Estimates, from a fitted model

# ML-estimated work function Φ [eV]
ZrS1.42Se0.58: 5.3
cesium selenide: 2.3
CH$_{6}$NGeI$_{3}$: 4.8
Zr$_{0.25}$Sc$_{0.75}$C$_{0.91}$: 3.3
Y$_{3}$Al$_{3}$Co$_{2}$S$_{11}$: 5.0
TaAl$_{2}$: 4.4
Ca$_{3}$Mn$_{1.42}$Ru$_{0.58}$O$_{7}$: 4.4
RbCo$_{2}$Au: 2.4
Zr$_{2}$Pt$_{3}$ (I4/mmm): 4.4
Nb$_{2}$GeTe$_{4}$: 4.5
Te$_{24}$H$_{12}$: 4.7
Bi$_{1.75}$Ga$_{0.25}$Te$_{1.9}$S$_{1.1}$: 5.1
La$_{0.64}$Sr$_{0.36}$B$_{6}$: 2.6
LaSb$_{3}$ (Pm-3m): 4.1
K2SnCl4: 4.2
Co$_{2.7}$Pt$_{0.3}$Te$_{4}$: 5.0
FePdO2: 4.8
LiAlHo$_{2}$SO$_{4}$: 4.5
Y$_{4}$Sn$_{3}$ (I-43d): 3.5
Sr$_{3}$BaO: 2.6
CdGeN2: 5.2
Ru$_{0.1}$Mo$_{0.9}$: 4.6
S0.3Te0.7: 5.0
B2Pt3: 5.3
Lu$_{2}$VSe$_{4}$: 4.1
Hf9Zr4N9: 3.3
I$_{2}$O$_{7}$: 6.6
Ag0.04Sr0.96: 2.6
FeZnSi: 4.5
H$_{6}$PdCNCl$_{3}$: 5.2
Co(BiTe$_{2}$)$_{2}$: 4.8
Cl$_{3}$KSn: 4.5